These calculated values have been blurred a little, so none is exact

crystal & space group & case & method & remark & result \\
\hline
monoclinic ZrO2 & P21/c & vacancy of O next to interstitial H & approximate HSE06 & the atom fills the vacancy & E_C − ε(+1/0) 0.64 eV \\
m-HfO2 & - & 1NN complex of substitutional Ca on the Hf site with C substituting for O & approximate HSE06 & - & ε(-1/-3) measured down from the conduction band edge 2.11 eV \\